Estimates, from a fitted model

For each compound: ML-estimated volume per atom [Å³ per atom]; ML-estimated Debye temperature [kelvins]
Ni$_7$Cu$_7$P$_8$O$_{34}$, 10.5 494
ScC$_6$As$_6$, 19.3 282
LaSbSe$_4$, 28 194
BiNaTe$_2$S$_6$, 26 186
LaAgP2H2O8, 11.9 347
Cs$_2$SI$_4$O$_2$, 38 93.2
ScPmO$_3$, 12.8 528
C$_{18}$H$_{10}$F$_6$MgS$_4$, 12.2 243
Rb$_6$Ta$_4$Te$_3$PbO$_{20}$, 16.9 269
AlAsRh, 15.7 307
Hg$_2$P$_3$F, 20 203
CaMn$_{0.95}$Fe$_{0.05}$B$_2$O$_5$, 10.7 548
ZrSiPd2 (Fm-3m), 15.7 235
Ni$_2$Al$_5$Y, 16.1 532
H$_6$FeCl$_{10}$, 19.7 196
HgAl$_5$H$_4$S$_2$N$_3$, 14.2 378
NbSrKO$_4$, 16.2 364
CaH$_3$BrO$_5$ (No. 61), 11.8 328
ScKSe$_2$, 26 277
Cs4Co0.96Ni0.04MoC8O8Cl3, 21 213
Sr2DyFe3O8, 12.5 457
RhYO$_4$, 11.6 464
Ba2PdS3F2, 22 253
ruthenium tetraoxide, 15.6 199
AlYLiF$_6$, 12.2 431
FePd2.85Te0.15, 14.5 291
Tl$_2$BaPH$_7$O$_8$, 12.9 211
ZnLiCF$_6$, 10.9 370
Os$_2$Ir$_{10}$La, 15.5 305
Os$_2$In$_2$Tb, 20 232
Co2CuCl8, 23 202
Ga$_3$TaSr$_3$Ge$_2$O$_{14}$, 13.6 412